Rough figures, taken from calculations and perturbed at random.

If approximate r²SCAN+rVV10 with HSE06 band edges is used for SbI3 on GeBi2Te4, the resulting band offset CBM(top layer) − CBM(bottom layer) is 0.71 eV.
Estimated band offset CBM(top layer) − CBM(bottom layer) for a tin selenide/ZnPS3 heterobilayer (approximate r²SCAN+rVV10 with HSE06 band edges): 0.4 eV.
Note that the approximate DFT-HSE06 segregation energy relative to bulk germanium for O_i at the Ge/Si(001) heterointerface (1.69×10¹⁴ cm⁻²) (remark: a nearly equal site gives another shift) is about -1.70 eV.
[approximate r²SCAN with HSE06 band edges] The n-type Schottky barrier for Y3Ge5 on gallium nitride (000-1) (remark: this method failed its lab check) is about 0.29 eV.
Approximate DFT-HSE06 puts the metastable (0/1-) CTL below the CBM for interstitial H in Si2N2O (Cmc21) at 3.46 eV.
The grain-boundary segregation free energy ΔG_seg that approximate DFT-r2SCAN assigns to Bi solute in Pt at 600 K is -0.71 eV.
Here the band offset CBM(top layer) − CBM(bottom layer) for SnSe2 on HfSeS is given by approximate r²SCAN+rVV10 with HSE06 band edges as -0.45 eV.
In this work, the (5+/4+) CTL above the VBM for the C–F complex (C_O–F_O) in corundum (alumina) (remark: C_O–F_O(+5) may not be converged; C_O–F_O(+4) may not be converged; the host may rearrange around C_O–F_O(+5)) at the approximate DFT-HSE06 level is about 1.01 eV.
The migration barrier within the (0 0 1) plane for interstitial Ge diffusion in tetragonal tin monoxide (q=0), according to approximate DFT-r2SCAN, is 0.65 eV.
Approximate r²SCAN+rVV10 with HSE06 band edges predicts the band offset CBM(top layer) − CBM(bottom layer) for a PtTeS/WSi2N4 heterobilayer (remark: unreliable, as it has next to no gap) to be about -1.87 eV.
In this work, the Eb (energy cost of separating the pair) for neutral pair from neutral constituents for the Sr–Y complex (Sr_Hf–Y_Hf) in monoclinic hafnium oxide (P21/c, no. 14) (remark: the host may rearrange around Sr_Hf–Y_Hf(0); the host may rearrange around Sr_Hf(0)) at the approximate DFT-HSE06 level is 0.85 eV.
The approximate DFT-r2SCAN functional places the E_seg at the most stable site for Rh solute in W at 500 K at about -2.14 eV.
Turning to the C–Ti complex (C_N–Ti_Si) in β-silicon nitride, the approximate DFT-HSE06 Eb (energy cost of separating the pair) for neutral pair from neutral constituents amounts to about -0.8 eV.
Note that the approximate DFT-r2SCAN relative energy of the most stable configuration found at 5.67 Å separation (q = 0, closest pair set to zero) for the Mg–Si complex (Mg_Ga–Si_Ga) in ZB gallium arsenide is about 0.1 eV.
Method: approximate HSE06 (VASP, unrelaxed, spin orbit: False); property: electron injection barrier shift; structure: In substituting for Ge at the interface of amorphous Ti0.50(Si,Ge)0.50 on Si0.5Ge0.5 (plane 1, site 4, 3 Ti and 3 Si neighbors, wide sample 4); value: 0.05 eV.
Checked the approximate DFT-HSE06 Eb (energy cost of separating the pair) for (Ga_Hf-W_Hf)^2- from Ga_Hf^1- + W_Hf^1- for the Ga–W complex (Ga_Hf–W_Hf) in monoclinic HZO (HfZrO4) (Pc, no. 7, compositionally ordered alloy) (remark: a level of Ga_Hf–W_Hf may be missing) and got 0.1 eV.
For the F–Sc complex (F_O–Sc_Zr) in monoclinic zirconia, the approximate PBE0 (1+/0) CTL above the VBM is 0.60 eV.
